Calculated results with some random noise added

[approximate DFT-HSE06] 4H-SiC in P63mc, Al on Si's site next to N on C's site: E_b for Fermi energy at mid-gap (> 0 is attractive) = 0.86 eV